# A fitted model's guesses for possibly hypothetical materials (not calculations)

Calculations on Cu₂LaSn in Pmmn with ML-PBEsol yield a resistivity ρ at 300 K of 40.0 μΩ-cm.
With ML-r2SCAN, we obtain for Ca₂F₆Zn in P2₁/c an ε_inf of 2.12.
Calculations on Sc7Ni5 in Pmm2 with ML-r2SCAN yield a plasma energy of 2.55 eV.
With ML-r2SCAN+rVV10, we obtain for BiO₄Sm(100) surface in C2/c a surface energy σ of 1.28 J m-2.
With ML-r2SCAN+rVV10, we obtain for Br₃F₅H₉O₂S₂Te₅ in P1̄ an effective mass of holes of 2.06 m₀.
Calculations on CuGaO₂(011̄2) [R3̄m] deposited on SnO(001) [P4/nmm] with ML-r2SCAN+rVV10 with HSE06 band edges yield a valence band offset (CuGaO₂ relative to SnO) of -0.89 eV.
With ML-r2SCAN, we obtain for the a-SiO₂/a-HfO₂ interface with Sr–Mg oxide interlayer (cation ratio 50:50) (remark: a learned potential made the glass; this method failed a lab check; the HfO2 is largely crystalline) a Vth change of -0.830 V.
With ML-r2SCAN+rVV10, we obtain for the scheelite-type LiYF₄(101)/Ir(111) interface (remark: this method failed a lab check) an interfacial cleavage energy of 0.49 J m-2.